Machine-learning estimates, not calculations

| Compound | Theory | Remark | Ideal work of separation [J m-2] |
|---|---|---|---|
| film of TiN(100) (Fm-3m) on BaBiO3(10-1) (C2/m) | surrogate r²SCAN+rVV10 | this method failed a lab check: work of separation | 2.8 |
| film of LaMg3(111) (Fm-3m) on HfB2(10-11) (P6/mmm) | surrogate r²SCAN+rVV10 | - | 2.6 |
| film of Cr3Si(100) (Pm-3n) on LaMg2(111) (Fd-3m) | surrogate r²SCAN+rVV10 | - | 3 |
| film of Re(10-10) (P6_3/mmc) on Ti2GaN(0001) (P6_3/mmc) | surrogate r²SCAN+rVV10 | - | 5.3 |
| film of HfB2(0001) (P6/mmm) on TiAl3(001) (I4/mmm) | surrogate r²SCAN+rVV10 | - | 5.3 |
| I4/mmm TiGa3(112) on Pnma Cd2GeAs4(001) | surrogate r²SCAN+rVV10 | this method failed a lab check: work of separation | 1.3 |
| film of NbSb2(10-1) (C2/m) on BaHI(001) (P4/nmm) | surrogate r²SCAN+rVV10 | this method failed a lab check: work of separation | 0.3 |
| Fm-3m LaSe(100) on P63/mmc Sm(0001) | surrogate r²SCAN+rVV10 | - | 1.3 |
| film of Ir(111) (Fm-3m) on YCu5(10-10) (P6/mmm) | surrogate r²SCAN+rVV10 | - | 4.2 |
| film of LaMg(110) (Pm-3m) on SrHfO3(001) (Pnma) | surrogate r²SCAN+rVV10 | this method failed a lab check: work of separation | 2 |
| film of MoSi2(101) (I4/mmm) on BaTiO3(100) (P4mm) | surrogate r²SCAN+rVV10 | this method failed a lab check: work of separation | 1.9 |
| film of Sr3SiO(010) (Pnma) on CaTe(100) (Fm-3m) | surrogate r²SCAN+rVV10 | - | 0.7 |
| film of MgSc2S4(100) (Fd-3m) on SrO(100) (Fm-3m) | surrogate r²SCAN+rVV10 | - | 0.8 |
| film of TiAl(101) (P4/mmm) on BaTiO3(100) (Amm2) | surrogate r²SCAN+rVV10 | this method failed a lab check: work of separation | 2.2 |
| film of LaCuO3(11-20) (R-3c) on MgPd(110) (Pm-3m) | surrogate r²SCAN+rVV10 | - | 2.8 |
| sinoite-structured Si2N2O(110)–Ga(010) interface | surrogate r²SCAN+rVV10 | this method failed its lab check | 1.5 |
| film of Co(0001) (P6_3/mmc) on TiSi(110) (Pnma) | surrogate r²SCAN+rVV10 | - | 3.5 |
| film of TiO2(101) (I4_1/amd) on Au2O3(010) (Fdd2) | surrogate r²SCAN+rVV10 | - | 2.2 |
| film of NiAl(110) (Pm-3m) on Sr3BiN(110) (Pm-3m) | surrogate r²SCAN+rVV10 | this method failed a lab check: work of separation | 1 |
| film of Pr2O3(0001) (P-3m1) on Ta3N5(001) (Cmcm) | surrogate r²SCAN+rVV10 | - | 2 |
| I4mm BaSrTi2O6(100) [perovskite (110)] on Pm-3m RbCaF3(110) | surrogate r²SCAN+rVV10 | - | 1.2 |
| film of Pd4S(001) (P-42_1c) on GaF3(10-14) (R-3c) | surrogate r²SCAN+rVV10 | this method failed a lab check: work of separation | 0.8 |
| Im-3m Nb(110) on Fd-3m NdMg2(100) | surrogate r²SCAN+rVV10 | - | 2.6 |
| film of Li3Sb(100) (Fm-3m) on SrS(100) (Fm-3m) | surrogate r²SCAN+rVV10 | - | 0.8 |